Estimates for ideal, clean interfaces

Within ML-estimated r²SCAN+rVV10, a cubic ScSb(100)/cubic PtAl(110) junction is found to have a work of separation of 1.9 J/m².